Provenance: each value below was estimated by a machine-learned model emulating the named method, and none was calculated or measured. Some random noise has been added.

Here the overall binding energy for a monovacancy with one As and one In substituted in its first shell in diamond cubic Si (Fd-3m) (remark: all defects neutral) is given by ML-HSE06 as 3.7 eV.
System: the $\mathrm{As_{Ge}}$-$\mathrm{Nb_{Si}}$ associate in zinc-blende SiGe (ordered alloy structure); functional: ML-HSE06; E$_{b}$ (neutral defects, energy cost of separating the pair): about 1.0 eV.
For an In substitutional adjacent to the Cu interstitial (In<sub>Si</sub>–Cu<sub>i</sub>) in diamond cubic Si (Fd-3m), the E<sub>b</sub> for neutral pair from neutral constituents (energy cost of separating the pair) at the ML-HSE06 level of theory is about 1.53 eV.
In ML-HSE06, the capture energy (drop in energy on adding one neutral interstitial to the neutral cluster) associated with the tantalum interstitial attached to the vacancy-centred Zn2V cluster in Si (silicon) is 2.7 eV.
Applied to a P substitutional on Ge paired with a Fe substitutional on Ge (PGe–FeGe) in zinc-blende Si0.5Ge0.5 (F-43m, cubic, ordered arrangement of the alloy atoms), ML-HSE06 gives the complex binding energy (> 0 is attractive) for neutral defects as 1.50 eV.
Q: What is the ML-HSE06 binding energy E<sub>b</sub> (neutral pair from neutral constituents, energy released on pairing) for the N<sub>Ge</sub>–Zn<sub>i</sub> complex in diamond-cubic Ge? A: 2.7 eV.
ML-HSE06 binding energy (positive if they attract) (between neutral defects) for a substitutional Be atom adjacent to a substitutional Cu atom in diamond cubic Si (Fd-3m, #227): 0.9 eV.
The binding energy (neutral defects, positive = bound) obtained with ML-HSE06 for S on Ge's site next to vanadium on Ge's site in zinc-blende SiGe (F-43m, an ordered alloy) is 0.9 eV.
Note on the complex formed by an As-for-Si substitution and a Be-for-Ge substitution in zinc-blende Si0.5Ge0.5 (long-range-ordered alloy): binding energy Eb for neutral defects (energy cost of separating the pair) with ML-HSE06 is 1.9 eV.
If you need the binding energy for neutral defects (energy cost of separating the pair) for interstitial Al next to interstitial Al in zinc-blende SiGe (F-43m, an ordered alloy), ML-HSE06 gives 0.71 eV.
In this work, the binding energy (positive if they attract) (between neutral defects) for the P–S complex (P_Ge–S_i) in zinc-blende Si0.5Ge0.5 (alloy with ordered site occupancy) at the ML-HSE06 level is about 0.8 eV.
